# Surrogate-model predictions for known or invented materials (not calculations)

- Tl2SeS3 [C2/c, monoclinic], (0 0 1)-oriented surface, from the bulk band edges: ML-HSE06 ionization energy 4.82 eV
- K3Y2PuS6 [C2/m], (001) surface, from the bulk band edges: ML-r2SCAN+rVV10 ionization energy 1.88 eV
- Ge2MgS3 [Immm, orthorhombic], (1 3 0)-oriented surface, from the bulk band edges: ML-r2SCAN+rVV10 ionization energy 4.34 eV
- Zn2Sc2O5 [Pca2_1, orthorhombic], (1 1 0)-oriented surface, from the bulk band edges: ML-HSE06 ionization energy 6.34 eV
- NiSiNP [Cc, monoclinic], (2 0 -1)-oriented surface, from the bulk band edges: ML-r²SCAN ionization energy 5.43 eV
- Ag(NH3)Br [P2_1/m, monoclinic], (0 1 0)-oriented surface, from the bulk band edges: ML-r2SCAN+rVV10 ionization energy 5.91 eV
- Tb7Cu3Te12 [P31m, trigonal], (0001)-oriented surface, from the bulk band edges: ML-r²SCAN (remark: 4f levels left out) ionization energy 5.15 eV
- SrVO2(AsO4) [P2_1/c, monoclinic], (0 1 0)-oriented surface, from the bulk band edges: ML-HSE06 ionization energy 8.23 eV
- Sr3MgSi2O8 [P-3m1], (01-11) surface, from the bulk band edges: ML-HSE06 ionization energy 5.18 eV
- RbSbF4 [Pbam, orthorhombic], (0 1 0)-oriented surface, from the bulk band edges: ML-r²SCAN ionization energy 6.83 eV
- Ba5Hf4Se13 [I4/mmm, tetragonal], (1 0 0)-oriented surface, from the bulk band edges: ML-r2SCAN+rVV10 ionization energy 4.81 eV
- Be3(SbO4)2 [P2_1/c, monoclinic], (1 0 0)-oriented surface, from the bulk band edges: ML-r2SCAN+U ionization energy 8.32 eV
- SO2 [Pmc2_1, orthorhombic], (1 2 0)-oriented surface, from the bulk band edges: ML-HSE06 ionization energy 8.98 eV
- Na2Ag2B2O5 [Cmcm, orthorhombic], (1 1 0)-oriented surface, from the bulk band edges: ML-r²SCAN ionization energy 4.44 eV
- MgSiAs2 [P-4m2, tetragonal], (0 0 1)-oriented surface, from the bulk band edges: ML-r2SCAN+rVV10 ionization energy 4.57 eV
- Sr4MnO6 [R-3c, rhombohedral], (01-12)-oriented surface, from the bulk band edges: ML-HSE06 ionization energy 3.05 eV
- ScMo2O6 [P21], (20-1) surface, from the bulk band edges: ML-r2SCAN+U ionization energy 5.96 eV
- PdGa24B7N32 [P1, triclinic], (0 1 0)-oriented surface, from the bulk band edges: ML-r²SCAN ionization energy 5.19 eV
- Gd2HfS5 [P-3m1, trigonal], (10-10)-oriented surface, from the bulk band edges: ML-HSE06 ionization energy 5.98 eV
- C14H15Cl2NS [P-1], (10-1) surface, from the bulk band edges: ML-HSE06 ionization energy 5.76 eV
- C9H10CeNO12 [P-1, triclinic], (0 1 0)-oriented surface, from the bulk band edges: ML-r2SCAN+rVV10 ionization energy 4.19 eV
- Rb2Ba4MoO8 [C2/c, monoclinic], (0 1 0)-oriented surface, from the bulk band edges: ML-HSE06 ionization energy 3.46 eV
- Sr3Ga2O5Cl2 [P2_12_12_1, orthorhombic], (0 0 1)-oriented surface, from the bulk band edges: ML-r²SCAN ionization energy 5.72 eV
- Sb2OSe2 [P-1, triclinic], (1 0 0)-oriented surface, from the bulk band edges: ML-HSE06 ionization energy 5.47 eV
- AlSe [R3m, rhombohedral], (01-15)-oriented surface, from the bulk band edges: ML-r²SCAN ionization energy 5.46 eV
- BaSrY2Ge3S8 [P1], (010) surface, from the bulk band edges: ML-HSE06 ionization energy 4.91 eV
- Tutton salt Tl2Ni(SeO4)2·6H2O, (0 1 0)-oriented surface, from the bulk band edges: ML-HSE06 ionization energy 7.40 eV
- CdGa2SiP4 [I-42m, tetragonal], (1 0 1)-oriented surface, from the bulk band edges: ML-HSE06 ionization energy 5.49 eV
- ScInS3 [Pnma, orthorhombic], (1 0 1)-oriented surface, from the bulk band edges: ML-HSE06 ionization energy 6.65 eV
- Li2FeO2(NbO3) [Pbam, orthorhombic], (2 0 1)-oriented surface, from the bulk band edges: ML-r2SCAN+U ionization energy 6.37 eV
- Cs2Pr4O7 [P-1], (001) surface, from the bulk band edges: ML-r²SCAN (remark: 4f levels left out) ionization energy 3.05 eV
- Ca2AlGeP [P2_1/m, monoclinic], (1 0 0)-oriented surface, from the bulk band edges: ML-HSE06 ionization energy 3.12 eV